Estimates for ideal, clean interfaces

estimated r²SCAN+rVV10 predicts that P6$_{3}$/mmc ruthenium(10$\bar{1}$1) grown on Fm$\bar{3}$m gold(100) has an ideal work of separation (W$_{sep}$) of 3.52 J/m². estimated r²SCAN+rVV10 gives Pnnm nickel diantimonide (101) grown on P2$_{1}$3 cobalt monosilicide (100) an ideal work of separation (W$_{sep}$) of 1.96 J/m². estimated r²SCAN+rVV10 gives Pmmn Ag$_{3}$Sn(100) grown on Pmn2$_{1}$ Cu$_{2}$HgSiSe$_{4}$(010) (remark: this method failed a lab check: work of separation) an ideal work of separation (W$_{sep}$) of 0.64 J/m². estimated r²SCAN+rVV10 gives P4$_{2}$/mnm iridium oxide (110) grown on Fm$\bar{3}$m yttrium dihydride (111) an ideal work of separation (W$_{sep}$) of 4.52 J/m². estimated r²SCAN+rVV10 predicts that I4/m Nb$_{4}$N$_{5}$(001) grown on I4/mmm VNi$_{3}$(001) has an ideal work of separation (W$_{sep}$) of 3.36 J/m². estimated r²SCAN+rVV10 gives Fm$\bar{3}$m holmium monotelluride (100) grown on I$\bar{4}$ Cu$_{2}$ZnGeTe$_{4}$(100) (remark: this method failed a lab check: work of separation) an ideal work of separation (W$_{sep}$) of 0.84 J/m². estimated r²SCAN+rVV10 predicts that Immm Ti3B4(001) on P4/mmm MnPt(110) has an ideal work of separation (W$_{sep}$) of 3.63 J/m². estimated r²SCAN+rVV10 gives I4/mcm Ir$_{3}$Si(110) grown on P6$_{3}$/mmc titanium(0001) an ideal work of separation (W$_{sep}$) of 6.7 J/m². estimated r²SCAN+rVV10 predicts that I4/mmm MoSi2(110) on P-3m1 TiSe2(0001) has an ideal work of separation (W$_{sep}$) of 0.97 J/m². estimated r²SCAN+rVV10 gives P6/mmm VB2(10-12) on Im-3m Cs(110) an ideal work of separation (W$_{sep}$) of 1.1 J/m². estimated r²SCAN+rVV10 gives Pbca hafnium oxide (001) grown on Fm$\bar{3}$m terbium nitride (100) an ideal work of separation (W$_{sep}$) of 1.95 J/m². estimated r²SCAN+rVV10 predicts that P6$_{3}$mc indium nitride (0001)A grown on P$\bar{3}$m1 SrMg$_{2}$N$_{2}$(0001) has an ideal work of separation (W$_{sep}$) of 2.46 J/m². estimated r²SCAN+rVV10 predicts that silver(001) deposited on wolframite-structured magnesium tungstate (010) (remark: this method failed a lab check: a work of adhesion's change between two substrates) has a separation work of 0.58 J/m². estimated r²SCAN+rVV10 predicts that I4$_{1}$md tantalum phosphide (001) grown on Fd$\bar{3}$m MgCu$_{2}$(100) has an ideal work of separation (W$_{sep}$) of 3.67 J/m². estimated r²SCAN+rVV10 gives Fm$\bar{3}$m germanium telluride (110) grown on P2$_{1}$/c lead sesquioxide (10$\bar{1}$) an ideal work of separation (W$_{sep}$) of 1.26 J/m². estimated r²SCAN+rVV10 predicts that Pa-3 RuTe2(100) on F-43m GaP(110) has an ideal work of separation (W$_{sep}$) of 1.08 J/m². estimated r²SCAN+rVV10 gives Pnma IrGe(011) grown on R$\bar{3}$m calcium cyanamide (01$\bar{1}$2) (remark: this method failed a lab check: work of separation) an ideal work of separation (W$_{sep}$) of 1.05 J/m². estimated r²SCAN+rVV10 gives Pnma dicobalt silicide (001) grown on Pm$\bar{3}$m NdHg(111) an ideal work of separation (W$_{sep}$) of 2.78 J/m². estimated r²SCAN+rVV10 gives P4$_{2}$/nmc zirconia(001) grown on P4/nmm praseodymium oxybromide (001) an ideal work of separation (W$_{sep}$) of 0.33 J/m². estimated r²SCAN+rVV10 gives P-6m2 ZrTe(11-20) on P63/mmc Ti(0001) an ideal work of separation (W$_{sep}$) of 2.72 J/m². estimated r²SCAN+rVV10 gives I41/amd YSi2(103) on R-3m Sb(0001) an ideal work of separation (W$_{sep}$) of 0.58 J/m². estimated r²SCAN+rVV10 gives Cmcm YGe(111) grown on Fm$\bar{3}$m neodymium monotelluride (100) an ideal work of separation (W$_{sep}$) of 1.16 J/m². estimated r²SCAN+rVV10 predicts that P6/mmm ThNi$_{2}$(10$\bar{1}$1) grown on Fm$\bar{3}$m strontium oxide (100) (remark: this method failed a lab check: work of separation) has an ideal work of separation (W$_{sep}$) of 0.98 J/m². estimated r²SCAN+rVV10 gives R-3m Sr3V2O8(01-12) on Pnma CaTiO3(100) an ideal work of separation (W$_{sep}$) of 1.23 J/m². estimated r²SCAN+rVV10 predicts that Fm-3m Co2MnGe(110) on P-3m1 Ag2F(01-11) has an ideal work of separation (W$_{sep}$) of 2.1 J/m². estimated r²SCAN+rVV10 predicts that I4/mcm Mo2B(101) on I41/amd MoB(001) has an ideal work of separation (W$_{sep}$) of 4.97 J/m². estimated r²SCAN+rVV10 gives Pm-3m SmRh(100) on Pm-3m Pd3Sn(111) an ideal work of separation (W$_{sep}$) of 3.25 J/m². estimated r²SCAN+rVV10 predicts that Cmcm vanadium monoboride (001) grown on Im$\bar{3}$m chromium(100) has an ideal work of separation (W$_{sep}$) of 4.88 J/m². estimated r²SCAN+rVV10 predicts that Immm Nb3B4(001) on C2/c Pd5B2(201) has an ideal work of separation (W$_{sep}$) of 4.08 J/m². estimated r²SCAN+rVV10 predicts that P6$_{3}$mc molybdenum mononitride (10$\bar{1}$0) grown on Pm$\bar{3}$m strontium titanate (100) (remark: this method failed a lab check: work of separation) has an ideal work of separation (W$_{sep}$) of 2.32 J/m². estimated r²SCAN+rVV10 predicts that P$\bar{3}$m1 tantalum hemicarbide (0001) grown on I$\bar{4}$3d Cu$_{15}$Si$_{4}$(110) has an ideal work of separation (W$_{sep}$) of 4.22 J/m². estimated r²SCAN+rVV10 predicts that Im$\bar{3}$m niobium(111) grown on I$\bar{4}$2m V$_{3}$S(110) has an ideal work of separation (W$_{sep}$) of 3.83 J/m².